Within ML-r²SCAN+U, NiSc3O6 (space group R-3) is found to have a hole mass of 7.1 m_e.